Learned estimates of DFT results for known or invented materials (not first-principles results):

Formula & Functional & Remark & Electron injection barrier [eV] \\
\hline
H-terminated diamond(001) contacted by VPt$_3$ & ML-r2SCAN with HSE06 band edges & this method failed a lab check & 4.91 \\
AlN(000$\bar{1}$) contacted by Pd & ML-r2SCAN with HSE06 band edges & this method failed a lab check & 3.70 \\
CaGe on O-terminated diamond(001) & ML-r2SCAN with HSE06 band edges & this method failed a lab check & 3.64 \\
O-terminated diamond(111) contacted by YIr & ML-r2SCAN with HSE06 band edges & this method failed a lab check & 4.55 \\
β-Ga$_2$O$_3$($\bar{2}$01) contacted by WRh$_3$ & ML-r2SCAN with HSE06 band edges & this method failed a lab check & 0.75 \\
ZrCr2 on ZnO(10-10) & ML-r2SCAN with HSE06 band edges & this method failed a lab check & -0.14 \\
6H-SiC(0001) contacted by Pd & ML-r2SCAN with HSE06 band edges & this method failed a lab check & 1.47 \\
GaN(000$\bar{1}$) contacted by Cu$_2$As & ML-r2SCAN with HSE06 band edges & this method failed a lab check & 2.01 \\
ZnO(000$\bar{1}$) contacted by CaAl$_2$ & ML-r2SCAN with HSE06 band edges & this method failed a lab check & -0.14 \\
AlGaN$_2$(10$\bar{1}$0) contacted by Rh$_2$Si & ML-r2SCAN with HSE06 band edges & this method failed a lab check & 1.99 \\
ZnO(000$\bar{1}$) contacted by ScPt & ML-r2SCAN with HSE06 band edges & this method failed a lab check & 0.01 \\
Ge(111) contacted by LaGe & ML-r2SCAN with HSE06 band edges & this method failed a lab check & 0.50 \\
β-Ga$_2$O$_3$(001) contacted by Sc$_3$CoC$_4$ & ML-r2SCAN with HSE06 band edges & this method failed a lab check & -0.12 \\
Si(001) contacted by Nb$_3$In, with segregated F & ML-r2SCAN with HSE06 band edges & this method failed a lab check & 0.38 \\
AlN(10$\bar{1}$0) contacted by Mg & ML-r2SCAN with HSE06 band edges & this method failed a lab check & 2.69 \\
Pd3B on c-BN(001) & ML-r2SCAN with HSE06 band edges & this method failed a lab check & 3.09 \\
InGaAs$_2$(001) contacted by TaNi$_3$ & ML-r2SCAN with HSE06 band edges & this method failed a lab check & 0.01 \\
Ge(001) contacted by Ru$_2$P & ML-r2SCAN with HSE06 band edges & this method failed a lab check & 0.55 \\
La3In on CdTe(001) & ML-r2SCAN with HSE06 band edges & this method failed a lab check & -0.21 \\
AlGaSb$_2$(110) contacted by V$_2$C & ML-r2SCAN with HSE06 band edges & this method failed a lab check & 0.32 \\
ScGa on AlGaN2(0001) & ML-r2SCAN with HSE06 band edges & this method failed a lab check & 1.06 \\
GaN(000$\bar{1}$) contacted by Zr$_2$Ag & ML-r2SCAN with HSE06 band edges & this method failed a lab check & 0.26 \\
β-Ga$_2$O$_3$($\bar{2}$01) contacted by CoSi$_2$ & ML-r2SCAN with HSE06 band edges & this method failed a lab check & -0.11 \\
Ga$_2$AsP(110) contacted by YC$_2$ & ML-r2SCAN with HSE06 band edges & this method failed a lab check & 0.95 \\
HfNi2Ga on AlGaN2(10-10) & ML-r2SCAN with HSE06 band edges & this method failed a lab check & 1.66 \\
Si(001) contacted by PtAl$_2$ & ML-r2SCAN with HSE06 band edges & this method failed a lab check & 0.69 \\
YC2 on H-terminated diamond(111) & ML-r2SCAN with HSE06 band edges & this method failed a lab check & 3.92 \\
GaN(000$\bar{1}$) contacted by ScSi & ML-r2SCAN with HSE06 band edges & this method failed a lab check & 0.72 \\
InP(001) contacted by TiNi$_3$ & ML-r2SCAN with HSE06 band edges & this method failed a lab check & 0.37 \\
AlGaN$_2$(0001) contacted by Ho & ML-r2SCAN with HSE06 band edges & this method failed a lab check; 4f levels left out & 1.13 \\
AuGa on H-terminated diamond(111) & ML-r2SCAN with HSE06 band edges & this method failed a lab check & 4.80 \\
Si(001) contacted by TaPd$_2$, with segregated La & ML-r2SCAN with HSE06 band edges & this method failed a lab check & 0.44 \\